Machine-learning estimates, not calculations

{"formula": "HfO2", "sg": "Pca21", "case": "Cd on Hf's site next to interstitial C", "xc": "ML-HSE06", "E_bind (Cd_{Hf}′′ + C_{i}^{••••} → (Cd_{Hf}-C_{i})^{••}, positive if bound) [eV]": 2.6}
{"formula": "wurtzite aluminum nitride", "sg": "P63mc, no. 186", "case": "tin incorporated on the aluminum sublattice adjacent to interstitial potassium", "xc": "surrogate HSE06", "remark": "shallow levels aren't counted", "charge-state transition level (1-/2-) referenced to the VBM [eV]": 5.49}
{"formula": "hexagonal La2O3", "sg": "P-3m1", "case": "C on La's site next to interstitial Cu", "xc": "ML-HSE06", "E_bind (n-type limit, E_F = E_c, positive if bound) [eV]": 1.28}
{"formula": "diamond cubic Si", "sg": "Fd-3m", "case": "Sn on Si's site next to interstitial Fe", "xc": "ML-predicted HSE06", "E_bind (Sn_{Si}^{×} + Fe_{i}^{×} → (Sn_{Si}-Fe_{i})^{×}, positive if bound) [eV]": -0.01}
{"formula": "alpha-quartz germanium dioxide", "sg": "P3121, no. 152", "case": "selenium incorporated on the oxygen sublattice adjacent to interstitial nitrogen", "xc": "ML-estimated HSE06", "E_bind (neutral defects, positive if bound) [eV]": 0.56}
{"formula": "m-zirconia", "case": "hafnium incorporated on the zirconium sublattice adjacent to indium incorporated on the zirconium sublattice", "xc": "ML-HSE06", "E_bind (neutral defects, positive if bound) [eV]": -0.02}
{"formula": "4H-silicon carbide", "sg": "P63mc, no. 186", "case": "magnesium incorporated on the silicon sublattice adjacent to sulfur incorporated on the carbon sublattice", "xc": "ML-HSE06", "E_bind (E_F = E_v + E_g/2, positive if bound) [eV]": 2.67}
{"formula": "wurtzite gallium nitride", "sg": "P63mc, no. 186", "case": "hafnium incorporated on the gallium sublattice adjacent to lithium incorporated on the gallium sublattice", "xc": "estimated HSE06", "remark": "shallow levels aren't counted", "charge-state transition level (0/1-) referenced to the VBM [eV]": 0.73}
{"formula": "ZrSiO4", "sg": "I41/amd", "case": "Hf on Zr's site next to In on Si's site", "xc": "ML-estimated HSE06", "remark": "shallow levels aren't counted", "charge-state transition level (0/1-) referenced to the VBM [eV]": 0.71}
{"formula": "low quartz (silica)", "case": "cadmium incorporated on the silicon sublattice adjacent to hafnium incorporated on the silicon sublattice", "xc": "estimated HSE06", "remark": "shallow levels aren't counted", "charge-state transition level (1+/0) referenced to the VBM [eV]": 0.23}
{"formula": "cubic diamond (carbon)", "case": "substitutional oxygen atom adjacent to interstitial fluorine", "xc": "ML-predicted HSE06", "E_bind (O_{C}^{••} + F_{i}′ → (O_{C}-F_{i})^{•}, positive if bound) [eV]": 5.27}
{"formula": "bixbyite scandium oxide", "case": "arsenic incorporated on the scandium sublattice adjacent to hafnium incorporated on the scandium sublattice", "xc": "surrogate HSE06", "remark": "shallow levels aren't counted", "charge-state transition level (1-/3-) referenced to the VBM [eV]": 5.23}
{"formula": "bixbyite indium oxide", "sg": "Ia-3, no. 206", "case": "fluorine incorporated on the oxygen sublattice adjacent to phosphorus incorporated on the oxygen sublattice", "xc": "ML-HSE06", "E_bind (n-type limit, E_F = E_c, positive if bound) [eV]": 0.65}
{"formula": "molybdenite (molybdenum disulfide)", "sg": "P63/mmc, no. 194", "case": "interstitial carbon adjacent to interstitial fluorine", "xc": "ML-estimated HSE06", "remark": "shallow levels aren't counted", "charge-state transition level (1+/0) under the CBM [eV]": 0.57}
{"formula": "h-boron nitride", "case": "barium incorporated on the boron sublattice adjacent to gallium incorporated on the boron sublattice", "xc": "ML-estimated HSE06", "remark": "shallow levels aren't counted", "charge-state transition level (1+/0) under the CBM [eV]": 3.79}
{"formula": "zinc-blende Si0.5Ge0.5", "case": "gold incorporated on the silicon sublattice adjacent to a vacancy on the germanium sublattice, alloy in an ordered configuration", "xc": "ML-HSE06", "E_bind (Au_{Si}^{×} + V_{Ge}^{×} → (Au_{Si}-V_{Ge})^{×}, positive if bound) [eV]": 1.92}
{"formula": "alpha-germanium", "case": "substitutional gold atom adjacent to interstitial sodium", "xc": "ML-estimated HSE06", "remark": "shallow levels aren't counted", "charge-state transition level (0/1-) referenced to the VBM [eV]": 0.39}
{"formula": "corundum alumina", "case": "molybdenum interstitial migration, +1 charge state", "xc": "ML-HSE06", "migration barrier [eV]": 2.99}
{"formula": "ordered Hf0.5Zr0.5O2", "sg": "Pc, no. 7", "case": "nitrogen incorporated on the oxygen sublattice adjacent to yttrium incorporated on the hafnium sublattice, alloy in an ordered configuration", "xc": "ML-HSE06", "E_bind (N_{O}^{•••••} + Y_{Hf}′ → (N_{O}-Y_{Hf})^{••••}, positive if bound) [eV]": 0.93}
{"formula": "c-boron arsenide", "case": "lutetium incorporated on the boron sublattice adjacent to interstitial hydrogen", "xc": "ML-estimated HSE06", "E_bind (p-type limit, E_F = E_v, positive if bound) [eV]": 0.76}
{"formula": "sphalerite (zinc sulfide)", "case": "niobium incorporated on the zinc sublattice adjacent to rhenium incorporated on the zinc sublattice", "xc": "ML-estimated HSE06", "E_bind (n-type limit, E_F = E_c, positive if bound) [eV]": -0.13}
{"formula": "zinc-blende aluminum arsenide", "case": "beryllium incorporated on the aluminum sublattice adjacent to interstitial chromium", "xc": "ML-estimated HSE06", "E_bind (neutral defects, positive if bound) [eV]": 2.11}
{"formula": "β-Si3N4", "sg": "P63/m", "case": "As on Si's site next to As on Si's site", "xc": "estimated HSE06", "E_bind (As_{Si}′ + As_{Si}^{•} → (As_{Si}-As_{Si})^{×}, positive if bound) [eV]": 1.08}
{"formula": "disilicon dinitride oxide (Si2N2O)", "sg": "Cmc21, no. 36", "case": "chlorine incorporated on the oxygen sublattice adjacent to molybdenum incorporated on the silicon sublattice", "xc": "estimated HSE06", "E_bind (Cl_{O}^{•} + Mo_{Si}^{×} → (Cl_{O}-Mo_{Si})^{•}, positive if bound) [eV]": 0.74}
{"formula": "hafnon (hafnium silicate)", "case": "gallium incorporated on the oxygen sublattice adjacent to titanium incorporated on the hafnium sublattice", "xc": "surrogate HSE06", "remark": "shallow levels aren't counted", "charge-state transition level (3+/2+) referenced to the VBM [eV]": 2.57}
{"formula": "CaF2", "sg": "Fm-3m", "case": "B on Ca's site next to Ga on Ca's site", "xc": "ML-HSE06", "E_bind (B_{Ca}′ + Ga_{Ca}′ → (B_{Ca}-Ga_{Ca})′′, positive if bound) [eV]": 1.4}
{"formula": "rhombohedral lanthanum aluminate", "case": "beryllium incorporated on the aluminum sublattice adjacent to chlorine incorporated on the oxygen sublattice", "xc": "ML-HSE06", "E_bind (Be_{Al}′ + Cl_{O}^{•} → (Be_{Al}-Cl_{O})^{×}, positive if bound) [eV]": 1.05}
{"formula": "cubic Y2O3", "sg": "Ia-3", "case": "K on Y's site next to Si on O's site", "xc": "ML-estimated HSE06", "E_bind (K_{Y}′′ + Si_{O}^{••••} → (K_{Y}-Si_{O})^{••}, positive if bound) [eV]": 3.57}
{"formula": "Ni", "sg": "Fm-3m", "case": "C migration by the vacancy mechanism, fcc, on Ni's site, paired with a vacancy of Ni", "xc": "ML-r2SCAN", "migration barrier [eV]": 1.23}
{"formula": "rock-salt tantalum carbide", "case": "diffusion of tantalum-site platinum via tantalum vacancies", "xc": "ML-estimated r2SCAN", "migration barrier [eV]": 4.53}
{"formula": "CuAu-type In0.5Ga0.5As", "case": "iodine incorporated on the arsenic sublattice adjacent to interstitial sodium, alloy in an ordered configuration", "xc": "ML-HSE06", "E_bind (I_{As}^{••} + Na_{i}^{•} + 2 e⁻ → (I_{As}-Na_{i})^{•}, positive if bound) [eV]": -0.32}
{"formula": "cassiterite (tin dioxide)", "case": "nitrogen incorporated on the oxygen sublattice adjacent to interstitial manganese", "xc": "estimated HSE06", "remark": "shallow levels aren't counted", "charge-state transition level (1+/0) referenced to the VBM [eV]": 2.6}